- ZnIr2GeSe2S2 in C2, No. 5: ML-r2SCAN+rVV10 energy of formation -0.48 eV/atom